Estimated by a model fitted to DFT

We ran ML-predicted DFT-r2SCAN on Si migration by the interstitial mechanism in C (Fd-3m) (diamond-cubic, charge +2) and found that its migration barrier is 2.72 eV.
We ran ML-estimated DFT-HSE06 on Re on Si's site next to Sc on Si's site in 4H-SiC (P63mc) and found that its binding energy (positive if they attract) (Re_Si(+2) + Sc_Si(0) → Re_Si–Sc_Si(+2)) is 1.23 eV.
When vanadium diffusing interstitially in monoclinic HfO2 (2+ charge state) is calculated with ML-DFT-HSE06, the migration barrier is 2.91 eV.
We ran surrogate DFT-HSE06 on the Nb-Be pair (Nb(Zr)–Be(i)) in monoclinic ZrO2 and found that its binding energy (positive if they attract) (Nb_Zr(-1) + Be_i(0) → Nb_Zr–Be_i(-1)) is 0.3 eV.
When migration of the F(O)–V(O) pair in α-quartz SiO2 (3+ charge state) is calculated with ML-DFT-r2SCAN, the migration barrier is 3.41 eV.
We ran ML-DFT-HSE06 on the Mn-P pair (MnGa–PGa) in wurtzite GaN and found that its binding energy (positive if they attract) (between neutral defects) is 2.39 eV.
When Mo on Ga's site next to a vacancy of O in β-Ga2O3 (C2/m) is calculated with ML-estimated DFT-HSE06 (remark: shallow levels aren't counted), the transition level above valence band (+5/+4) is 0.73 eV.
When Br on Si's site next to Pd on Si's site in diamond cubic Si (Fd-3m) is calculated with ML-DFT-HSE06 (remark: shallow levels aren't counted), the transition level above valence band (+2/+1) is 0.5 eV.